Values estimated by a neural network (not calculations)

BaRh3BAs [Cmcm, No. 63] / ML-DFT (r2SCAN) / free-carrier plasma frequency 2.64 eV
Ta4CoC2 [Cmcm, No. 63] / ML-DFT (r2SCAN) / free-carrier plasma frequency 2.94 eV
Ca8N3As [R-3m, No. 166] / ML-r2SCAN+rVV10 / free-carrier plasma frequency 2.05 eV
Y2Sc6Hf [P6/mmm, No. 191] / ML-DFT (r2SCAN) / free-carrier plasma frequency 2.12 eV
Pd3S4 [C2/m, No. 12] / ML-r2SCAN, from the Fermi surface / direction-averaged plasma frequency 3.01 eV
CaYPt4Sn2 [P-6m2, No. 187] / ML-DFT (r2SCAN) / free-carrier plasma frequency 5.21 eV
Ag6Au5Sn [Immm, No. 71] / ML-DFT (r2SCAN) / free-carrier plasma frequency 6.74 eV
Sc2AuSn3 [C2/c, No. 15] / ML-DFT (r2SCAN) / free-carrier plasma frequency 3.28 eV
BaIn3Bi3 [R-3] / ML-r2SCAN+rVV10 / free-carrier plasma frequency 2.38 eV
YTi4Ir5 [P4/mmm, No. 123] / ML-DFT (r2SCAN) / free-carrier plasma frequency 3.99 eV
SrMnGa [P4/nmm] / ML-DFT (r2SCAN) / free-carrier plasma frequency 1.48 eV
BIr2Cu [P4/mmm, No. 123] / ML-DFT (r2SCAN) / free-carrier plasma frequency 6.31 eV